Sm2Ho3Pa5O20 (P4/mmm) by ML-r²SCAN => formation energy per atom -3.9 eV per atom
CaP2O6 (Cc), substitutional N on the O site (NO) by ML-HSE06 (remark: further charges may be stable) => donor level (+1/0) above Ev 0.4 eV
AuOCl (R-3), Cl monovacancy (VCl) by ML-DD-RSH-CAM (remark: further charges may be stable) => acceptor level (0/-1) above Ev 3.2 eV
Sr3Y4Sc2O12 (R-3m) by ML-r²SCAN => formation energy per atom -3.6 eV per atom
BaHfN2 (P4/nmm), substitutional Ag on the Ba site (AgBa) by an ML model of the study of a defect (r2SCAN, against HSE06's band edges) (remark: further charges may be stable) => E_form (mid-gap Fermi level, growth conditions favoring the defect) 2.5 eV
RaIn4Se7 (P3_1) by ML-HSE06 => predicted band-gap energy 2.0 eV
BaPt4O9 (Pmmn) by ML-r²SCAN => incompressibility 112 GPa
GaSCl (Pnnm) by ML-optB86b-vdW => formation energy per atom -1.0 eV per atom
amorphous Si oxynitride with 57% N by ML-r2SCAN+rVV10 (remark: a learned potential made the glass) => density (d) 2.8 g/cc
amorphous AlHfOxNy (Al:Hf = 69:31, O:N = 89:11) by ML-r2SCAN+rVV10 (remark: a learned potential made the glass) => Young's modulus E 162 GPa
A15 Nb3Ir(111) slab by ML-r²SCAN => work function φ 3.8 eV
In4HO2(001) slab (P-42m) by ML-r2SCAN+rVV10 => surface energy γ 0.4 J/m²
Na2CoSi4O10 (P-1) by ML-r2SCAN+U (remark: without LO-TO splitting) => highest phonon wavenumber at q = 0 (without LO–TO splitting) 1159 cm^-1
BaBiFeTiO6 (Pmc21), interstitial O by ML-HSE06 (remark: further charges may be stable) => acceptor level (0/-1) above Ev 1.8 eV
K5PaO5 (C2/m) by ML-r²SCAN => ε_inf 3.0
amorphous Ge29Ga19S52 by ML-r2SCAN+rVV10 (remark: a learned potential made the glass) => energy of formation from the elements -0.4 eV per atom